ML estimates (not first-principles results).

Calculations on tetragonal SnCu$_{2}$Ba$_{2}$Se$_{4}$S$_{3}$ in I-42m with ML-r2SCAN+rVV10 (remark: without LO-TO splitting) yield an ω$_{max}$(Γ) of 356 cm⁻¹.

With ML-hybrid DFT (HSE06), we obtain for N on S's site in PbS in P4/ncc (remark: further charges may be stable) a (1−/0) CTL above the VBM of 0.11 eV.

Calculations on monoclinic Gd$_{2}$La$_{6}$O$_{11}$ in C2 (300 K) with ML-DFT (r2SCAN) yield an isotopically pure κ$_{ph}$ of 6.5 W m-1 K-1.

With ML-DFT (r2SCAN), we obtain for cubic Al$_{12}$AuLa$_{4}$ in Im-3m a plasma frequency of 3.40 eV.

With ML-DFT (r2SCAN), we obtain for monoclinic Mg$_{3}$Sc$_{19}$Cu$_{12}$Si$_{2}$Pd$_{6}$ in Cm a plasma frequency of 2.11 eV.

Calculations on Cu(100) covered by MgH$_{2}$(110), lattice match 4 with ML-r2SCAN+rVV10 (remark: this method failed a lab check) yield a work of separation per unit area of 1.58 J m-2.

With ML-DFT (r2SCAN), we obtain for rhombohedral Pd$_{8}$La$_{3}$Y in R3m a predicted E$_{gap}$ of 0.00 eV.

With ML-r2SCAN+rVV10, we obtain for monolayer h-BN on As(0001) a work of separation without relaxation of 0.24 J m-2.

With ML-DFT (r2SCAN), we obtain for NbAl3Fe2Co9Os in P-4m2 a formation energy from the elements of -0.27 eV atom⁻¹.

Calculations on orthorhombic AlScMnSe$_{4}$ in Pmma with ML-DFT (r2SCAN) yield an ε$_{s}$ of 14.0.

Calculations on a (20-21)-oriented surface of hexagonal Y6MnAl2 in P-62m, no. 189 with ML-DFT (r2SCAN) yield a r²SCAN adsorption energy of CH$_{3}$ of -0.37 eV.

Calculations on monoclinic Al$_{5}$As$_{3}$S$_{3}$ in Cm with ML-HSEsol (remark: without LO-TO splitting) yield an ω$_{max}$(Γ) of 479 cm⁻¹.